These calculated values have been blurred a little, so none is exact

[approximate hybrid DFT (HSE06)] tungstenite (WS2) [P63/mmc], sulfur divacancy (V_S–V_S): binding energy (positive if they attract) (v_S(0) + v_S(0) → v_S–v_S(0)) = 0.61 eV
[approximate DFT (r2SCAN)] θ-Al2O3 [C2/m], vacancy-mediated La diffusion on the Al sublattice, q = -3 (remark: The r2SCAN search in the smaller supercell gave a path whose top lies 0.3 eV above this path's highest saddle in that same cell): migration barrier (along [0 1 0]) = 3.13 eV
[approximate hybrid DFT (HSE06)] cubic GaP, Te-for-P substitution complexed with a Cd-for-Ga substitution (Te_P–Cd_Ga): binding energy (positive if they attract) (Cd_Ga(-1) + Te_P(+1) → Cd_Ga–Te_P(0)) = 0.77 eV
[approximate hybrid DFT (HSE06)] wurtzite GaN [P63mc], Fe on Ga's site next to In on Ga's site: binding energy (positive if they attract) (Fermi level at the valence band's top) = 0 eV
[approximate hybrid DFT (HSE06)] hafnon (HfSiO4), Si-on-Hf antisite defect complexed with a P-for-Si substitution (Si_Hf–P_Si): transition level above valence band (+1/0) = 4.77 eV
[approximate hybrid DFT (HSE06)] 4H-SiC [P63mc], interstitial B (B_i) diffusion, q = +1: migration barrier (within the (0 0 1) plane) = 0.87 eV
[approximate hybrid DFT (HSE06)] HfZrO4 [Pc], W on Hf's site next to interstitial O, an ordered alloy (remark: W_Hf–O_i(-5) may not be converged; some electrons of W_Hf–O_i(-5) may be the host's own): transition level above valence band (-2/-5) = 5.34 eV
[approximate hybrid DFT (HSE06)] diamond cubic Si, substitutional Se complexed with substitutional N (Se_Si–N_Si): binding energy (positive if they attract) (N_Si(0) + Se_Si(+1) → N_Si–Se_Si(+1)) = 2.6 eV